hexagonal RbPrCdS$_3$ (space group P6$_3$mc) | ML-r2SCAN+rVV10 | electron effective mass m*: 0.58 m_e
Ti2N on AlP(001) | ML-r2SCAN with HSE06 band edges (remark: this method failed a lab check) | φ$_{Bn}$: 0.65 eV
monoclinic Ba$_2$Y$_2$Ge$_4$O$_{13}$ (space group C2/c), (100) face | ML-r²SCAN | valence band maximum below the vacuum level: 6.05 eV
cubic Cu$_3$S$_4$ (space group Fd-3m), Cu and S on each other's sites, charge: 0 | ML-r²SCAN | formation energy of a pair of neighbouring anti-site defects: 2.08 eV